Sr2Sn2O5 (strontium tin oxide) (space group No. 13), Sn_i center, in the growth limit that most favours this defect by ML-r2SCAN with HSE06 band edges (remark: further charges may be stable) -> E_form (E_F at midgap) 2.99 eV
MgCd2ZnSe4 (space group I-4), Al on Mg's site, in the growth that favours it most by ML-r2SCAN+rVV10 with HSE06 band edges (remark: further charges may be stable) -> E_form (E_F at midgap) -0.56 eV